Estimated by a model fitted to DFT

{"compound": "AlAs(111)A [F-43m] covered by Ti2AlC(0001) [P63/mmc]", "method": "ML-r2SCAN+rVV10", "remark": "this method failed a lab check: work of separation", "separation work [J/m^2]": 2.8}
{"compound": "Zr3GeO8(103) [I-42m] covered by Ti2AlN(0001) [P63/mmc]", "method": "ML-r2SCAN+rVV10", "remark": "this method failed a lab check: work of separation", "separation work [J/m^2]": 3.9}
{"compound": "NbPd3(101) [I4/mmm] covered by Hf(0001) [P63/mmc]", "method": "ML-r2SCAN+rVV10", "separation work [J/m^2]": 4.4}
{"compound": "Mg2V2O7(001) [P-1] covered by FeNi(101) [P4/mmm]", "method": "ML-r2SCAN+rVV10", "remark": "this method failed a lab check: work of separation", "separation work [J/m^2]": 1.2}
{"compound": "Cu2MgSiS4(010) [Pmn21] covered by InSbS3(001) [Pnma]", "method": "ML-r2SCAN+rVV10", "separation work [J/m^2]": 0.2}
{"compound": "Fddd RuAl2(001) on Cmc21 Bi2GeO5(100)", "method": "ML-r2SCAN+rVV10", "separation work [J/m^2]": 2.3}
{"compound": "ScSi(001) [Cmcm] covered by YbPd(111) [Pm-3m]", "method": "ML-r2SCAN+rVV10", "separation work [J/m^2]": 2.6}
{"compound": "Pm-3n Nb3Te(110) on Cmcm BaPd(010)", "method": "ML-r2SCAN+rVV10", "separation work [J/m^2]": 1.9}
{"compound": "VN(100) [Fm-3m] covered by TaB2(0001) [P6/mmm]", "method": "ML-r2SCAN+rVV10", "separation work [J/m^2]": 3.4}
{"compound": "CuAlO2(01-12) [R-3m] covered by ZnGa2Te4(100) [I-4]", "method": "ML-r2SCAN+rVV10", "separation work [J/m^2]": 0.3}
{"compound": "InI(001) [Cmcm] covered by Nb3B2(110) [P4/mbm]", "method": "ML-r2SCAN+rVV10", "remark": "this method failed a lab check: work of separation", "separation work [J/m^2]": 1.9}
{"compound": "Hf2Te(100) [C2/m] covered by YGa2(0001) [P6/mmm]", "method": "ML-r2SCAN+rVV10", "separation work [J/m^2]": 1.8}
{"compound": "CaO(100) [Fm-3m] covered by ZnSiO3(110) [C2/c]", "method": "ML-r2SCAN+rVV10", "separation work [J/m^2]": 0.7}
{"compound": "interface between CoAl(110) and C(110) (diamond type)", "method": "ML-r2SCAN+rVV10", "remark": "this method failed its lab check", "ideal work of separation (W_sep) [J/m^2]": 4.7}
{"compound": "Fm-3m PtSn2(111) on P-3m1 SiTe2(0001)", "method": "ML-r2SCAN+rVV10", "separation work [J/m^2]": 0.6}
{"compound": "LaOF(100) [P4/nmm] covered by NaBr(100) [Fm-3m]", "method": "ML-r2SCAN+rVV10", "separation work [J/m^2]": 0.4}
{"compound": "GaN(111)A [F-43m] covered by TiIr3(111) [Pm-3m]", "method": "ML-r2SCAN+rVV10", "remark": "this method failed a lab check: work of separation", "separation work [J/m^2]": 4.2}
{"compound": "Ba5Ta4O15(0001) [P-3m1] covered by WC(11-20) [P-6m2]", "method": "ML-r2SCAN+rVV10", "remark": "this method failed a lab check: work of separation", "separation work [J/m^2]": 1.7}